Values estimated by a neural network.

non-crystalline In₀.₇₂Zn₀.₁₈Zr₀.₁Ox | ML-r²SCAN+rVV10 (remark: a learned potential made the glass) | mass density 6.55 g/cm3
non-crystalline Si₀.₆₁Ge₀.₃₄Al₀.₀₅Ox | ML-r²SCAN+rVV10 (remark: a learned potential made the glass) | mass density 2.73 g/cm3
non-crystalline hafnium lanthanum oxynitride (Hf₀.₆₉La₀.₃₁O₀.₇₅₆N₀.₇₂₆) | ML-r²SCAN+rVV10 (remark: a learned potential made the glass) | mass density 8.60 g/cm3
non-crystalline Ta₀.₄₃Al₀.₄₂Hf₀.₁₅Ox | ML-r²SCAN+rVV10 (remark: a learned potential made the glass) | mass density 6.55 g/cm3
non-crystalline P₀.₅₈Zr₀.₄₂ | ML-r2SCAN meta-GGA (remark: a learned potential made the glass) | mass density 5.08 g/cm3
non-crystalline hafnium lanthanum aluminum oxynitride (Hf₀.₆₉La₀.₂₆Al₀.₀₅O₀.₂₃₆N₁.₀₇₃) | ML-r²SCAN+rVV10 (remark: a learned potential made the glass) | mass density 8.75 g/cm3
non-crystalline Se₀.₅Sb₀.₃₇As₀.₁₃ | ML-r²SCAN+rVV10 (remark: a learned potential made the glass) | mass density 5.20 g/cm3
amorphous Ga44Sn37Fe14Sr5 oxide | ML-r²SCAN+rVV10 (remark: a learned potential made the glass) | mass density 5.82 g/cm3
non-crystalline Hf₀.₅₄B₀.₃₇Te₀.₀₉Ox | ML-r²SCAN+rVV10 (remark: a learned potential made the glass) | mass density 6.69 g/cm3
amorphous Se38As9S53 | ML-r²SCAN+rVV10 (remark: a learned potential made the glass) | mass density 3.09 g/cm3
amorphous Ta57Si33B10 oxide | ML-r²SCAN+rVV10 (remark: a learned potential made the glass) | mass density 5.33 g/cm3
amorphous Fe50B25Co25 | ML-r2SCAN meta-GGA (remark: a learned potential made the glass) | mass density 7.57 g/cm3
non-crystalline In₀.₇₉Y₀.₀₉Sn₀.₀₈Si₀.₀₄Ox | ML-r²SCAN+rVV10 (remark: a learned potential made the glass) | mass density 6.55 g/cm3
amorphous S15Ge4Te81 | ML-r²SCAN+rVV10 (remark: a learned potential made the glass) | mass density 5.32 g/cm3
a-Fe₀.₆₇B₀.₁₈W₀.₀₉Co₀.₀₆ | ML-r2SCAN meta-GGA (remark: a learned potential made the glass) | mass density 9.00 g/cm3
non-crystalline Hf₀.₇₉La₀.₁₂Ba₀.₀₉Ox | ML-r²SCAN+rVV10 (remark: a learned potential made the glass) | mass density 8.53 g/cm3